Rough figures, taken from calculations and perturbed at random

compound  space group  system  method  remark  result
crystalline InGaZnO4, with Ga and Zn ordered in rows  -  Si on interstitial sites, q = +4  approximate r2SCAN  In r2SCAN a form with the displaced host atom further from the guest, or the host further rearranged, lies up to 0.4 eV below the lowest compact form  migration energy (along [0 1 0]) 1.87 eV
rutile GeO2  P42/mnm  Si_Ge substitution beside a N atom occupying an O site  approximate HSE06  N_O–Si_Ge(+4) has rearranged away from the named sites  location of ε(+4/0) above the valence band edge 0.69 eV
hexagonal moly disulfide (MoS$_2$)  P6$_3$/mmc  interstitial vanadium diffusion, bulk 2H, q = +2, unpaired electrons: 3  approximate r2SCAN meta-GGA  r2SCAN's barrier changed by -0.14 eV from the smaller supercell to the larger, so it may not be converged in the cell's size  2D migration barrier in the (0 0 1) plane 0.92 eV
4H-SiC  P63mc  nearest-neighbour pair of one O atom in an interstitial position and a single Cl atom replacing C  approximate HSE06  -  ε(+1/0) above the valence band maximum 3.33 eV
hexagonal La2O3  P-3m1  Y at a La site paired with Y substituting for La  approximate HSE06  -  neutral complex dissociation energy 0.1 eV
HfZrO4  -  +3 state of Au_i, ordered ferroelectric  approximate r2SCAN  r2SCAN's barrier changed by +0.33 eV from the smaller supercell to the larger, so it may not be converged in the cell's size  kinetic barrier to long-range diffusion (along [1 0 0]) 1.69 eV
HfO2  Pca21  Ti on the Hf sublattice next to Zr on the Hf sublattice  approximate HSE06  -  binding energy of the complex formed via Ti_Hf(-2) + Zr_Hf(0) → Ti_Hf–Zr_Hf(-2) 0.01 eV
beta-Ga2O3  C2/m  substitutional C on the O site paired with a single Al atom replacing Ga at nearest-neighbour distance  approximate HSE06  Al_Ga–C_O(+2) has rearranged away from the named sites; the host may rearrange around Al_Ga–C_O(+2); the host may rearrange around C_O(+2)  binding energy (attraction positive) for Al_Ga(0) + C_O(+2) → Al_Ga–C_O(+2) -0.26 eV
hexagonal BN  -  N_B-H_i complex  approximate HSE06  the host may rearrange around N_B–H_i(-1)  binding energy of the complex formed via N_B(0) + H_i(-1) → N_B–H_i(-1) 0.96 eV
baddeleyite (ZrO2)  -  Mg at a Zr site beside Al substituting for Zr  approximate HSE06  the host may rearrange around Al_Zr–Mg_Zr(+2); the host may rearrange around Al_Zr(+1); the host may rearrange around Mg_Zr(+1)  binding energy (positive if they attract) (Al_Zr(+1) + Mg_Zr(+1) → Al_Zr–Mg_Zr(+2)) 0.96 eV
Y2O3  -  Zn interstitial, q = +2, bixbyite  approximate r2SCAN  -  migration barrier (in all three dimensions) 0.84 eV
θ-Al2O3  -  Hf_Al substitution beside hafnium at an aluminum site  approximate HSE06  the host may rearrange around Hf_Al–Hf_Al(-2)  binding energy when E_F lies at the conduction band's bottom 0.49 eV
diamond cubic Si  Fd-3m  interstitial Ni beside Zn replacing a Si atom  approximate HSE06  at or just beyond a band edge in HSE06  transition level below conduction band (+1/0) 1.37 eV
B4 ZnO  -  Mg-on-Zn substitution and Ga occupying one Zn site side by side  approximate HSE06  -  binding energy (positive if they attract) (Fermi level at the valence band's top) 0.07 eV
HfSiO4  I41/amd  nearest-neighbor pair of a Si vacancy and Ti on the Hf site  approximate HSE06  Ti_Hf–v_Si can rearrange into a lower defect; v_Si can rearrange into a lower defect  binding energy of the -3 complex 1 eV
TiN  Fm-3m  vacancy-mediated Si diffusion, rock-salt, on Ti's site, paired with a vacancy of Ti  approximate r2SCAN  The lowest form has the vacancy as far from the guest as the definition allows, so they may repel, and be kept together only by the definition  long-range migration barrier (in all three dimensions) 3.97 eV
zircon-type ZrSiO4  -  La at a Zr site next to an O vacancy  approximate HSE06  -  +1/-1 level, VBM-referenced 3.66 eV
BAs  -  H(i)^+1, zinc-blende  approximate HSE06  -  hopping barrier for long-range diffusion (in all three dimensions) 0.54 eV
wurtzite BeO  -  B_Be-H_i pair  approximate HSE06  -  neutral binding energy 4.99 eV
wurtzite GaN  -  complex of a single C atom replacing Ga and S at a site normally held by N at nearest-neighbour separation  approximate HSE06  the host may rearrange around C_Ga–S_N(0)  binding energy for E_F pinned at the conduction band's bottom 1.19 eV
α-quartz SiO2  -  C_Si-Mg_Si complex  approximate HSE06  C_Si–Mg_Si can rearrange into a lower defect; the host may rearrange around Mg_Si(0)  reaction energy gain for C_Si(0) + Mg_Si(0) → C_Si–Mg_Si(0) 1.6 eV
MgO  Fm-3m  complex of substitutional F on the O sublattice and N in place of one O atom  approximate HSE06  F_O–N_O(+4) may not be converged  binding energy (positive if they attract) (F_O(+1) + N_O(+3) → F_O–N_O(+4)) -1.11 eV
YF3  Pnma  Ag in interstitial configuration in charge state +1, orthorhombic  approximate r2SCAN  -  rate-limiting migration barrier (along [0 1 0]) 0.31 eV
TaN  P-6m2  P migration by the vacancy mechanism, WC-type, on N's site, paired with a vacancy of N  approximate r2SCAN  -  long-range migration barrier (within the (0 0 1) plane) 5.92 eV